Calculated results with some random noise added

With approximate DFT-r2SCAN, we obtain for B migration by the interstitial mechanism in CaF2 (space group Fm-3m) (fluorite-type, charge +3) (remark: 1 of the search's elastic bands or relaxations gave no result, which could hide a lower path) a migration barrier for 3D diffusion of 0.82 eV. With approximate DFT-r2SCAN, we obtain for diffusion of the Ru_Cu-V_Cu complex in copper a migration barrier for 3D diffusion of 1.49 eV. With approximate DFT-HSE06, we obtain for fluorine hopping between interstitial positions in gallium nitride (1- charge state) a migration energy (Em) parallel to [0 0 1] of 2 eV. With approximate DFT-r2SCAN, we obtain for Pd migration by the interstitial mechanism in GeO2 (space group P42/mnm) (rutile, charge +2) a migration energy (Em) parallel to [0 0 1] of 0.74 eV. Calculations on H migration by the interstitial mechanism in SiC (space group P63mc) (4H, charge +1) with approximate DFT-r2SCAN yield a migration energy in the (0 0 1) plane of 0.83 eV. Calculations on diffusion of the Mo_Al-V_Al complex in aluminum with approximate DFT-r2SCAN yield a migration barrier for 3D diffusion of 2.45 eV. With approximate DFT-HSE06, we obtain for Al migration by the vacancy mechanism in C (space group Fd-3m) (diamond-cubic, on C's site, paired with a vacancy of C, charge -2, unpaired electrons: 1) (remark: The r2SCAN search in the smaller supercell gave a path whose top lies 0.2 eV above this path's highest saddle in that same cell) a migration barrier for 3D diffusion of 7.37 eV. With approximate DFT-HSE06, we obtain for antimony hopping between interstitial positions in bixbyite scandium oxide (space group Ia-3, #206) (1+ charge state) a migration barrier for 3D diffusion of 2.42 eV. With approximate DFT-r2SCAN, we obtain for argon hopping between interstitial positions in anatase titanium dioxide (space group I41/amd, #141) (neutral charge state) a migration barrier for 3D diffusion of 0.8 eV. With approximate DFT-r2SCAN, we obtain for molybdenum hopping between interstitial positions in gallium phosphide (neutral charge state) (remark: If the spin changes on the way, to 4 unpaired electrons, the barrier in r2SCAN could be as low as 1.72 eV; If the spin changes on the way, to 4 unpaired electrons, the barrier in HSE06 could be as low as 1.74 eV; If the spin changes on the way, to 2 unpaired electrons, the barrier in r2SCAN in the smaller cell could be as low as 2.10 eV) a migration barrier for 3D diffusion of 2.49 eV. With approximate DFT-r2SCAN, we obtain for helium hopping between interstitial positions in hexagonal lanthanum oxide (space group P-3m1, #164) (neutral charge state) (remark: The lowest form's or the saddle's largest moves, in the smaller cell and then in HSE06, add up to over 0.8 Å, so HSE06's value is less sure) a migration energy in the (0 0 1) plane of 1.47 eV. Calculations on tin hopping between interstitial positions in monoclinic hafnium oxide (space group P21/c, #14) (4+ charge state) with approximate DFT-r2SCAN yield a migration energy in the (-1 0 2) plane of 2 eV. With approximate DFT-HSE06, we obtain for La migration by the interstitial mechanism in AlN (space group P63mc) (wurtzite, charge +3) (remark: In r2SCAN a form with the displaced host atom further from the guest, or the host further rearranged, lies up to 1.0 eV below the lowest compact form) a migration energy in the (0 0 1) plane of 1.4 eV. With approximate DFT-r2SCAN, we obtain for oxygen hopping between interstitial positions in β-silicon nitride (space group P63/m, #176) (2- charge state) a migration energy (Em) parallel to [0 0 1] of 0.19 eV. Calculations on diffusion of the Sb_Ge-V_Ge complex in germanium (2- charge state, unpaired electrons: 1) with approximate DFT-r2SCAN (remark: At the lowest form or the saddle a carrier is only weakly bound, and spreads over much of the supercell; The program warned of excitonic_instability at the lowest form or on the highest hop, so an electronic state may not be the lowest) yield a migration barrier for 3D diffusion of 0.74 eV. With approximate DFT-r2SCAN, we obtain for manganese hopping between interstitial positions in monoclinic zirconia (space group P21/c, #14) (2+ charge state, unpaired electrons: 3) (remark: If the spin changes on the way, to 5 unpaired electrons, the barrier in r2SCAN could be as low as 2.84 eV; If the spin changes on the way, to 5 unpaired electrons, the barrier in HSE06 could be as low as 2.46 eV) a migration energy (Em) parallel to [1 0 1] of 2.81 eV. With approximate DFT-HSE06, we obtain for hydrogen hopping between interstitial positions in zircon-type ZrSiO4 (space group I41/amd, #141) (1- charge state) a migration barrier for 3D diffusion of 0.45 eV. With approximate DFT-r2SCAN, we obtain for helium hopping between interstitial positions in bixbyite indium oxide (space group Ia-3, #206) (neutral charge state) a migration barrier for 3D diffusion of 0.5 eV. With approximate DFT-HSE06, we obtain for hydrogen hopping between interstitial positions in tetragonal tin monoxide (space group P4/nmm, #129) (1+ charge state) a migration energy in the (0 0 1) plane of 0.48 eV. Calculations on diffusion of the Al_Ga-V_Ga complex in gallium arsenide (3- charge state) with approximate DFT-r2SCAN yield a migration barrier for 3D diffusion of 2.2 eV. With approximate DFT-HSE06, we obtain for lanthanum hopping between interstitial positions in indium phosphide (3+ charge state) a migration barrier for 3D diffusion of 1.36 eV. With approximate DFT-r2SCAN, we obtain for Ag migration by the interstitial mechanism in BeO (space group P63mc) (wurtzite, charge +1) (remark: In r2SCAN a form with the displaced host atom further from the guest, or the host further rearranged, lies up to 0.2 eV below the lowest compact form) a migration energy in the (0 0 1) plane of 1.19 eV. Calculations on In migration by the vacancy mechanism in Si (space group Fd-3m) (diamond-cubic, on Si's site, paired with a vacancy of Si, charge -1) with approximate DFT-HSE06 (remark: In r2SCAN, at the lowest form, the triplet lies only +0.02 eV from the closed shell before it relaxes, and it has a path only in the smaller cell) yield a migration barrier for 3D diffusion of 1.9 eV. Calculations on diffusion of the Ag_Co-V_Co complex in fluorite-type cobalt disilicide (space group Fm-3m, #225) with approximate DFT-r2SCAN yield a migration barrier for 3D diffusion of 2.5 eV. Calculations on silver hopping between interstitial positions in bulk 2H-molybdenum disulfide (space group P63/mmc, #194) (1+ charge state) with approximate DFT-r2SCAN yield a migration energy in the (0 0 1) plane of 0.27 eV. With approximate DFT-r2SCAN, we obtain for Ga migration by the interstitial mechanism in ZnSe (space group F-43m) (zinc-blende, charge +3) a migration barrier for 3D diffusion of 1.87 eV. Calculations on diffusion of the Cl_O-V_O complex in bixbyite yttrium oxide (space group Ia-3, #206) (3+ charge state) with approximate DFT-HSE06 yield a migration barrier for 3D diffusion of 1.5 eV. Calculations on carbon hopping between interstitial positions in θ-alumina (space group C2/m, #12) (2- charge state) with approximate DFT-HSE06 yield a migration energy (Em) parallel to [0 1 0] of 1.64 eV. Calculations on Ga migration by the interstitial mechanism in WSe2 (space group P63/mmc) (bulk 2H, charge +1) with approximate DFT-r2SCAN (remark: r2SCAN's barrier changed by -0.13 eV from the smaller supercell to the larger, so it may not be converged in the cell's size) yield a migration energy in the (0 0 1) plane of 1.54 eV. With approximate DFT-HSE06, we obtain for Zr migration by the vacancy mechanism in Ga2O3 (space group C2/m) (β-phase, on Ga's site, paired with a vacancy of Ga, charge -2) (remark: r2SCAN's barrier changed by -0.36 eV from the smaller supercell to the larger, so it may not be converged in the cell's size) a migration energy (Em) parallel to [0 1 0] of 2.37 eV. Calculations on Ti migration by the interstitial mechanism in ZnS (space group F-43m) (zinc-blende, charge +2, unpaired electrons: 2) with approximate DFT-r2SCAN yield a migration barrier for 3D diffusion of 1.68 eV. With approximate DFT-r2SCAN, we obtain for silver hopping between interstitial positions in orthorhombic disilicon dinitride oxide (space group Cmc21, #36) (neutral charge state, unpaired electrons: 1) a migration energy (Em) parallel to [0 0 1] of 0.7 eV.